Machine-learning estimates for known or invented materials (not calculations)

We ran ML-r2SCAN on amorphous Ti$_{81}$W$_{9}$B$_{10}$ alloy (at.%) (remark: a learned potential made the glass) and found that its mass density ρ$_{m}$ is 5.89 g/cm3.